ML-r2SCAN predicts that Sn2Ga3IrScSr2 (Amm2, orthorhombic) has a plasma energy of 3.09 eV. ML-r2SCAN predicts that NiCa5Ge2 (Pbam, orthorhombic) has a plasma energy of 1.53 eV. ML-r2SCAN predicts that Pt8Mg2Sb (P4/mmm, tetragonal) has a plasma energy of 4.23 eV. ML-r2SCAN gives Pd9ZrLa2 (P4/mmm, tetragonal) a plasma energy of 3.71 eV. ML-r2SCAN gives Cr3PtIr12 (Pma2) a plasma energy of 5.12 eV. ML-r2SCAN predicts that Pd4Sn4Y6Se (P2_1/m, monoclinic) has a plasma energy of 2.23 eV. ML-r2SCAN gives Pd5Ag2Co (Fmmm, orthorhombic) a plasma energy of 5.21 eV. ML-r2SCAN gives Al8Ni4Y (I4/mmm, tetragonal) a plasma energy of 4.15 eV. ML-r2SCAN predicts that Al2Mn5Pu3Si5 (P1, triclinic) has a plasma energy of 0.95 eV. ML-r2SCAN gives GaGe4 (Immm) a plasma energy of 6.54 eV. ML-r2SCAN+rVV10 predicts that AgTeS (R3m, rhombohedral) has a plasma energy of 4.29 eV. ML-r2SCAN, from the Fermi surface gives Sr4Ta3VO12 (Im-3m) a mean free-carrier plasma frequency ω_pl of 2.30 eV.